These calculated values have been blurred a little, so none is exact

{"formula": "monoclinic hafnium oxide", "case": "Hf vacancy paired with a H interstitial", "xc": "approximate HSE", "remark": "v_Hf(-4) may not be converged", "binding energy Eb (V_Hf⁴⁻ + H_i¹⁺ → (V_Hf-H_i)³⁻, energy cost of separating the pair) [eV]": 2.13}
{"formula": "wurtzite gallium nitride", "sg": "P63mc", "case": "migration of the P_N–V_N pair, charge state +1", "xc": "approximate r²SCAN", "migration barrier for 3D percolation [eV]": 4.31}